Estimates for ideal, clean interfaces

When the orthorhombic bismuth niobate (010)/cubic zinc ferrite (111) interface is calculated with surrogate r2SCAN+rVV10, the work of separation is 1.24 J/m².
We ran surrogate r2SCAN+rVV10 on the cubic SrMg (100)/tetragonal barium orthostannate (001) interface (remark: this method failed a lab check: work of separation) and found that its work of separation is 1.38 J/m².
We ran surrogate r2SCAN+rVV10 on the cubic cesium bromide (110)/rhombohedral thallium bismuth sulfide (101̄4) interface and found that its work of separation is 0.35 J/m².
We ran surrogate r2SCAN+rVV10 on the cubic LaRh₂ (110)/half-Heusler YNiSb (110) interface (remark: this method failed a lab check: work of separation) and found that its work of separation is 2.52 J/m².
We ran surrogate r2SCAN+rVV10 on the tetragonal Ta₂Ni (211)/silica (110) (I4̄2d) interface (remark: this method failed a lab check: work of separation) and found that its work of separation is 2.94 J/m².
When the tetragonal hafnium dihydride (101)/tetragonal copper tungsten sulfide (001) interface is calculated with surrogate r2SCAN+rVV10 (remark: this method failed a lab check: work of separation), the work of separation is 0.78 J/m².
When P-3m1 CaZn2P2(10-11) on P-421m BaTe3(001) is calculated with surrogate r2SCAN+rVV10, the work of separation is 0.34 J/m².
We ran surrogate r2SCAN+rVV10 on a lead (001) coating on calcium tungstate (001) (remark: this method failed a lab check: a work of adhesion's change between two substrates) and found that its work of separation is 0.33 J/m².
We ran surrogate r2SCAN+rVV10 on an antimony (0001) coating on yttrium disilicate (110) (remark: this method failed a lab check: a work of adhesion's change between two substrates) and found that its work of separation is 0.32 J/m².
We ran surrogate r2SCAN+rVV10 on Fm-3m HfC(100) on R-3m BaGeF6(10-10) (remark: this method failed a lab check: work of separation) and found that its work of separation is 0.87 J/m².
We ran surrogate r2SCAN+rVV10 on a silver (111) coating on Sr-terminated SrVO₃ (001) (remark: this method has passed no lab check, and failed one on pairs that react) and found that its work of separation is 0.88 J/m².
We ran surrogate r2SCAN+rVV10 on the tetragonal tellurium dioxide (101)/cubic cadmium telluride (100) interface and found that its work of separation is 0.38 J/m².